Values estimated by a neural network for materials that may not exist.

crystal	space group	theory	remark	result
RbCO$_2$N$_4$	C2/c	ML-r²SCAN	-	energy separation to the next conduction band 0.0 eV
Bi$_4$Ba$_3$O$_9$	R3	ML-r²SCAN and HSE06	-	largest thickness-shear coupling k² 13 %
MnHgF$_6$	R$\bar{3}$	ML-r²SCAN+U	-	gap to the next-higher conduction band in the same spin channel 0.4 eV
HoOH	C222$_1$	ML-r²SCAN	-	hole Fröhlich coupling constant 2.2
SnScTe3	Pm	ML-r²SCAN	-	Im ε$_{inter}$ at ħω = 1.25 eV 7
Zr$_4$LaSi$_5$	P4/mmm	ML-r²SCAN	-	cohesive energy 5.8 eV atom⁻¹
Ba3Cu4Co2	C2/m	ML-r²SCAN	-	stiffness coefficient c$_{66}$ 17 GPa
OsGd$_3$	Pnma	ML-r²SCAN	-	cohesive energy 5.2 eV atom⁻¹
Ir$_2$BiCr$_3$As$_9$	C2/c	ML-r²SCAN	-	net magnetization 0.00 Bohr magnetons per atom
W$_2$PdInNb$_3$	C2	ML-r²SCAN	-	mean imaginary part of the interband dielectric function from 800 to 2500 nm 53
Zr5Sn3B	P63/mcm	ML-r²SCAN	-	reflectance (λ = 550 nm) 50 %
Y$_5$Si$_3$/GaN(10$\bar{1}$0) Schottky contact	-	ML-r²SCAN with HSE06 band edges	this method failed a lab check	Schottky barrier Φ$_p$ 2.3 eV